Neural-network predictions for possibly hypothetical materials (not simulated directly):

formula; theory; remark; conduction band offset ΔEc (positive if lower in NaSbO3) [eV]
NaSbO3/Ba0.5Sr0.5TiO3 on LaGaO3(001); an ML model of a dielectric-dependent hybrid with spin–orbit coupling; this method failed a lab check; 1.07